| Crystal | Space group | System | Functional | Result |
|---|---|---|---|---|
| TaTlOI4 | C2 | for T = 300 K | ML-r²SCAN+rVV10 | lattice thermal conductivity κ_pure of isotopically pure material 1.1 W m⁻¹ K⁻¹ |
| Sr2Rb2O3 | C2/m | - | ML-DFT (r2SCAN) | average lattice thermal conductivity κL at 300 K without isotope scattering (Boltzmann transport equation, r2SCAN) 1.9 W m⁻¹ K⁻¹ |
| Mg7As2Bi2 | R-3m | - | ML-DFT (r2SCAN) | average lattice thermal conductivity κL at 300 K without isotope scattering (Boltzmann transport equation, r2SCAN) 1.4 W m⁻¹ K⁻¹ |
| BiCr3Y4O12 | R32 | for T = 300 K | ML-r²SCAN+U | lattice thermal conductivity κ_pure of isotopically pure material 2.9 W m⁻¹ K⁻¹ |
| Mg3SeS2 | Immm | at 300 K | ML-DFT (r2SCAN) | lattice thermal conductivity κ_pure of isotopically pure material 7 W m⁻¹ K⁻¹ |
| EuSbO4 | P2_1/c | - | ML-r²SCAN+rVV10 | average lattice thermal conductivity κL at 300 K without isotope scattering (Boltzmann transport equation, r2SCAN) 6 W m⁻¹ K⁻¹ |
| PuCr3NiHgO13 | P31 | at 300 K | ML-r²SCAN+U | lattice thermal conductivity κ_pure of isotopically pure material 1.3 W m⁻¹ K⁻¹ |
| VRb2F4 | I4/mmm | for T = 300 K | ML-DFT (r2SCAN) | lattice thermal conductivity κ_pure of isotopically pure material 2.8 W m⁻¹ K⁻¹ |
| Mg2B8PbS7O8 | Pc | - | ML-DFT (r2SCAN) | average lattice thermal conductivity κL at 300 K without isotope scattering (Boltzmann transport equation, r2SCAN) 1.9 W m⁻¹ K⁻¹ |
| ZnBa2Sb2 | Cmc2_1 | for T = 300 K | ML-r²SCAN+rVV10 | lattice thermal conductivity κ_pure of isotopically pure material 1.1 W m⁻¹ K⁻¹ |
| ZnCd2HgSe4 | Pmn2_1 | - | ML-r²SCAN+rVV10 | average lattice thermal conductivity κL at 300 K without isotope scattering (Boltzmann transport equation, r2SCAN) 1.2 W m⁻¹ K⁻¹ |
| Cs2U2SnTe6 | C2/m | temperature: 300 | ML-DFT (r2SCAN) | average lattice thermal conductivity κL at 300 K without isotope scattering (Boltzmann transport equation, r2SCAN) 0.6 W m⁻¹ K⁻¹ |